* lanthanum metaborate (space group C2/c), (10-1) facet: ML-r²SCAN ionization potential 6.68 eV
* YCuTeS (space group P21/c), (001) surface: ML-r2SCAN+rVV10 ionization potential 5.16 eV
* AlRbSe2 (space group C2/m), (100) facet: ML-r2SCAN+rVV10 ionization potential 4.87 eV
* Ga3AsS3 (space group R3m), (11-20) surface: ML-r2SCAN+rVV10 ionization potential 5.99 eV
* SrInPS (space group P63mc), (10-10) surface: ML-r2SCAN+rVV10 ionization potential 4.46 eV
* zirconium dioxide (space group C2/m), (10-1) facet: ML-r²SCAN ionization potential 6.94 eV
* K2O6SiTe (space group P213), (110) facet: ML-r²SCAN ionization potential 5.11 eV
* CO4Tl4 (space group C2/m), (001) facet: ML-r²SCAN ionization potential 4.86 eV